Estimates, from a fitted model

The ML-estimated band gap energy associated with PbNdBrO2 is 3.0 eV.